Surrogate-model predictions

Task: estimate the ML-r²SCAN+rVV10 result for a film of orthorhombic La3TaO7(110) on rhombohedral RbLuO2(10-14).
Answer: work of separation 1 J/m²

Task: estimate the ML-r²SCAN+rVV10 result for P-3m1 Zr5Te6(10-11) on Cmcm TlI(010) (remark: this method failed a lab check: work of separation).
Answer: work of separation 0.3 J/m²

Task: estimate the ML-r²SCAN+rVV10 result for a film of tetragonal Zr5Te4(110) on orthorhombic Na2S5(011) (remark: this method failed a lab check: work of separation).
Answer: work of separation 0.8 J/m²

Q: What does ML-r²SCAN+rVV10 give for a film of B2 TbMg(110) on orthorhombic Zr3AlN(010)?
A: The work of separation is 2.5 J/m².

Task: estimate the ML-r²SCAN+rVV10 result for a film of fcc Ag(100) on tetragonal HfO2(001) (remark: this method failed a lab check: work of separation).
Answer: work of separation 0.7 J/m²

Q: What does ML-r²SCAN+rVV10 give for a film of hexagonal Be(10-10) on cubic HfO2(111) (remark: this method failed a lab check: work of separation)?
A: The work of separation is 1 J/m².

Task: estimate the ML-r²SCAN+rVV10 result for Pb(111) on BaF2(111) (fluorite structure) (remark: this method failed a lab check: a work of adhesion's change between two substrates).
Answer: work of separation 0.3 J/m²

Q: What does ML-r²SCAN+rVV10 give for a film of orthorhombic Ag3Sn(100) on InSe(0001) [P6_3/mmc] (remark: this method failed a lab check: work of separation)?
A: The work of separation is 0.4 J/m².

Task: estimate the ML-r²SCAN+rVV10 result for Fm-3m BaTe(100) on Immm K2PtS2(001).
Answer: work of separation 0.3 J/m²

Task: estimate the ML-r²SCAN+rVV10 result for a film of orthorhombic ScSi(010) on orthorhombic NbB(001).
Answer: work of separation 2.6 J/m²

Q: What does ML-r²SCAN+rVV10 give for a film of hexagonal Be(0001) on cubic LaS(100)?
A: The work of separation is 1.8 J/m².

Q: What does ML-r²SCAN+rVV10 give for a film of hexagonal Be(0001) on trigonal Pd3P2S8(0001) (remark: this method failed a lab check: work of separation)?
A: The work of separation is 0.9 J/m².

Task: estimate the ML-r²SCAN+rVV10 result for a film of fcc Cu(111) on monoclinic Zn2V2O7(111) (remark: this method failed a lab check: work of separation).
Answer: work of separation 1.1 J/m²

Task: estimate the ML-r²SCAN+rVV10 result for a film of orthorhombic PtGe2(010) on cubic Ge(110) (remark: this method failed a lab check: work of separation).
Answer: work of separation 2.1 J/m²

Task: estimate the ML-r²SCAN+rVV10 result for P63/mmc Ti(0001) on Fm-3m YSe(100).
Answer: work of separation 2.1 J/m²

Q: What does ML-r²SCAN+rVV10 give for Fddd RuGa2(010) on I-42d CuInSe2(110)?
A: The work of separation is 1.3 J/m².